Formula	Symmetry	Theory	Result
Ni5Zn2Ge	No. 139	ML-r2SCAN meta-GGA	plasma frequency ω_p 4.39 eV
SrRh6SiAs3	P2	ML-r2SCAN meta-GGA	plasma frequency ω_p 2.41 eV
YNiIrGe2	P4/nmm	ML-r2SCAN meta-GGA	plasma frequency ω_p 4.04 eV
Y2Sn9Ru2	I-42m	ML-r²SCAN, from the Fermi surface	mean plasma energy ħω_p 2.34 eV
Nb5AlSb2	No. 140	ML-r2SCAN meta-GGA	plasma frequency ω_p 3.09 eV
Sr2La4As3O2	P-6m2	ML-r²SCAN+rVV10	plasma frequency ω_p 1.97 eV
CuPbAs	No. 129	ML-r2SCAN meta-GGA	plasma frequency ω_p 4.55 eV
TlCuSeS	No. 122	ML-r2SCAN meta-GGA	plasma frequency ω_p 0.29 eV
BaCoPdGa	No. 216	ML-r2SCAN meta-GGA	plasma frequency ω_p 3.16 eV
Co3Ni6Au2	Immm	ML-r2SCAN meta-GGA	plasma frequency ω_p 5.64 eV
Ti2Ni2GeSb	I-42d	ML-r2SCAN meta-GGA	plasma energy ħω_p (r2SCAN) 2.62 eV
Sr9Hf4Fe2Pd9	No. 8	ML-r2SCAN meta-GGA	plasma frequency ω_p 1.81 eV
Zn2CrSe4	No. 2	ML-r2SCAN meta-GGA	plasma frequency ω_p 1.42 eV
Cr7IrN16	No. 38	ML-r2SCAN meta-GGA	plasma frequency ω_p 1.49 eV
La5Ag3W7Au2	No. 155	ML-r2SCAN meta-GGA	plasma frequency ω_p 2.37 eV
Mn4Ir2Pd5Cu	No. 123	ML-r2SCAN meta-GGA	plasma frequency ω_p 3.72 eV
LaCa	No. 160	ML-r2SCAN meta-GGA	plasma frequency ω_p 1.78 eV
Mn5Ti	No. 65	ML-r2SCAN meta-GGA	plasma frequency ω_p 3.28 eV
TbTi5AgAsC3	No. 139	ML-r2SCAN meta-GGA	plasma frequency ω_p 2.55 eV
SrCoNb2	No. 123	ML-r2SCAN meta-GGA	plasma frequency ω_p 3.39 eV
Am4NpSe10	No. 166	ML-r2SCAN meta-GGA	plasma frequency ω_p 1.76 eV
Ca6Sc2Al2Si7	No. 194	ML-r2SCAN meta-GGA	plasma frequency ω_p 1.61 eV
Mg5Zn	No. 123	ML-r2SCAN meta-GGA	plasma frequency ω_p 7.90 eV
Mg3Zn2Ni9	No. 71	ML-r2SCAN meta-GGA	plasma frequency ω_p 4.04 eV
HfTeZn2	Amm2	ML-r2SCAN meta-GGA	plasma frequency ω_p 3.32 eV
InSnBi	No. 109	ML-r2SCAN meta-GGA	plasma frequency ω_p 1.00 eV
Nd4P3	No. 220	ML-r²SCAN+rVV10	plasma frequency ω_p 2.57 eV
Ca8SnAl2	C2/m	ML-r2SCAN meta-GGA	plasma frequency ω_p 1.77 eV
Ba2Au4GaGe3	No. 115	ML-r2SCAN meta-GGA	plasma frequency ω_p 4.60 eV
Pt5Ga3	No. 47	ML-r2SCAN meta-GGA	plasma frequency ω_p 4.01 eV
La6P3OS2	No. 12	ML-r²SCAN+rVV10	plasma frequency ω_p 3.52 eV
Zr16VGa2Fe7B14	No. 123	ML-r2SCAN meta-GGA	plasma frequency ω_p 2.03 eV